Rough figures, taken from calculations and perturbed at random.

The approximate HSE06 functional places the E$_{b}$ (positive = bound) for neutral defects for Ga on Si's site next to interstitial Cu in diamond cubic Si (Fd-3m) at about 1.76 eV.
The approximate HSE06 value of the maximum saddle-point energy of jumps in which the solute moves for Si migration by the vacancy mechanism in SnO2 (P42/mnm, rutile, on Sn's site, paired with a vacancy of Sn, charge -4) is 1.99 eV.
Checked the approximate dielectric-dependent hybrid with spin–orbit coupling valence band offset (Na$_{0.5}$Ag$_{0.5}$TaO$_{3}$ relative to NaTaO$_{3}$) for a Na$_{0.5}$Ag$_{0.5}$TaO$_{3}$/NaTaO$_{3}$ heterostructure, (001) orientation, at the in-plane lattice constant of NaTaO$_{3}$ and got 1.0 eV.
System: tetragonal ZrO$_{2}$ (001) covered by LuMg (100) (remark: this method failed a lab check: work of separation); functional: approximate r2SCAN+rVV10; interfacial work of separation: 2.86 J/m².
Approximate HSE06 | the $\mathrm{Al_{Si}}$-$\mathrm{Al_{Si}}$ complex in hafnon (hafnium orthosilicate) | transition level (0/2−) above E$_{v}$ | 1.41 eV
